Cs2 Gd1 Sc1 Te4 in P2/m was studied in ML-r2SCAN+rVV10, where its hole effective mass m<sub>h</sub>* equals 0.54 mₑ. Within ML-r2SCAN+rVV10, In1 Na5 Se4 in Pbca is found to have a hole effective mass m<sub>h</sub>* of 2.46 mₑ. Na6 P4 Pb3 S16 in R3m was studied in ML-r2SCAN, where its hole effective mass m<sub>h</sub>* equals 2.42 mₑ. Within ML-r2SCAN, CaBi2ZrS6 in C2/m is found to have a hole effective mass m<sub>h</sub>* of 0.85 mₑ. Cr3 Ga1 S6 in I4<sub>1</sub>/amd was studied in ML-r2SCAN, where its hole effective mass m<sub>h</sub>* equals 3.3 mₑ. Within ML-r2SCAN+rVV10, Br3 I1 Mn1 Rb2 in Amm2 is found to have a hole effective mass m<sub>h</sub>* of 3.23 mₑ. Within ML-r2SCAN, Ag1 F6 Na1 Si1 in Cm is found to have a hole effective mass m<sub>h</sub>* of 16.8 mₑ. K2Au2SeS in Amm2 was studied in ML-r2SCAN+rVV10, where its hole effective mass m<sub>h</sub>* equals 0.91 mₑ. La1 Te4 Tl2 Y1 in P2/m was studied in ML-r2SCAN+rVV10, where its hole effective mass m<sub>h</sub>* equals 0.266 mₑ. Within ML-r2SCAN+rVV10, C<sub>11</sub>H<sub>9</sub>N<sub>5</sub>O in P-1 is found to have a hole effective mass m<sub>h</sub>* of 7.3 mₑ. Au3 Bi4 Y3 in I-43d was studied in ML-r2SCAN, where its hole effective mass m<sub>h</sub>* equals 1.07 mₑ. Within ML-r2SCAN+rVV10, Bi3 Ga1 O6 in Cmc2<sub>1</sub> is found to have a hole effective mass m<sub>h</sub>* of 2.63 mₑ. Ca1 Cu1 Mg30 O32 in P4/mmm was studied in ML-r2SCAN, where its hole effective mass m<sub>h</sub>* equals 20.3 mₑ. Within ML-r2SCAN, InMo2SbO8 in P-1 is found to have a hole effective mass m<sub>h</sub>* of 4.0 mₑ. Se1 Te1 Zn2 in P-4m2 was studied in ML-r2SCAN, where its hole effective mass m<sub>h</sub>* equals 0.50 mₑ. NpAs2O6F2 in C2/m was studied in ML-r2SCAN+rVV10, where its hole effective mass m<sub>h</sub>* equals 13.7 mₑ. K2CdPH in P21/m was studied in ML-r2SCAN+rVV10, where its hole effective mass m<sub>h</sub>* equals 1.59 mₑ. Sc2OCl3 in C2/m was studied in ML-r2SCAN+rVV10, where its hole effective mass m<sub>h</sub>* equals 14.1 mₑ. Within ML-r2SCAN, Ba1 O6 Ti1 W1 in P312 is found to have a hole effective mass m<sub>h</sub>* of 1.90 mₑ. Ge1 O9 Sr3 Ti2 in Pmm2 was studied in ML-r2SCAN+U, where its hole effective mass m<sub>h</sub>* equals 1.93 mₑ. Within ML-r2SCAN, Ra3(AsO4)2 in P-3 is found to have a hole effective mass m<sub>h</sub>* of 7.6 mₑ. Cl8 Li5 Sc1 in C2 was studied in ML-r2SCAN, where its hole effective mass m<sub>h</sub>* equals 3.10 mₑ. Ag1 F3 Ge1 H2 S1 in Cc (carriers: holes) was studied in ML-HSE06 with spin-orbit coupling where it matters, averaged at 300 K, over all directions, where its average hole effective mass (HSE06) equals 1.51 mₑ. B2 C4 Cs4 O19 Tl4 in Pm was studied in ML-r2SCAN, where its hole effective mass m<sub>h</sub>* equals 8.0 mₑ.